Properties predicted by machine learning for real and hypothetical materials (not first-principles results)

[ML-r²SCAN+rVV10 and r²SCAN] orthorhombic Mo2H8Cs2F6LiNO (space group Cmcm, no. 63): polaron mass for electrons = 8 m0
[ML-r²SCAN+rVV10 and r²SCAN] CaGa2SnSe6 (space group P1): polaron mass for electrons = 0.8 m0
[ML-r2SCAN] tetragonal Nd2Pd2O7 (space group P42/mnm, no. 136): polaron mass for electrons = 1.2 m0
[ML-r2SCAN] cubic Mg3AsN (space group Pm-3m, no. 221): polaron mass for electrons = 0.34 m0
[ML-r²SCAN+rVV10 and r²SCAN] Sr7Si2Se6S11 (space group P-421m): polaron mass for electrons = 1.2 m0
[ML-r²SCAN+rVV10 and r²SCAN] monoclinic LuGdTe3 (space group Cm, no. 8): polaron mass for electrons = 0.6 m0
[ML-r²SCAN+rVV10 and r²SCAN] tetragonal Sc2Be2C2S (space group P42/mmc, no. 131): polaron mass for electrons = 0.4 m0
[ML-r²SCAN+rVV10 and r²SCAN] Ba3SiAsSe6 (space group Pnma): polaron mass for electrons = 1.8 m0
[ML-r²SCAN+rVV10 and r²SCAN] orthorhombic Mg4Te3O (space group Pmn21, no. 31): polaron mass for electrons = 0.23 m0
[ML-r2SCAN] monoclinic Co2GeF6 (space group P21/c, no. 14): polaron mass for electrons = 14 m0
[ML-r²SCAN+rVV10 and r²SCAN] triclinic BaGa2GeSe6 (space group P1, no. 1): polaron mass for electrons = 1.8 m0
[ML-r2SCAN] cubic Ti6In4Ge3Bi8O36 (space group I-43d, no. 220): polaron mass for electrons = 5 m0
[ML-r2SCAN] monoclinic Ca2Y2O5 (space group P21/m, no. 11): polaron mass for electrons = 1.3 m0
[ML-r2SCAN] La2SnF8 (space group C2/c): polaron mass for electrons = 12 m0
[ML-r2SCAN] monoclinic Rb6Al10Si3Se10S18 (space group Cc, no. 9): polaron mass for electrons = 4 m0
[ML-r2SCAN] monoclinic MgP5N9 (space group P2/c, no. 13): polaron mass for electrons = 1.4 m0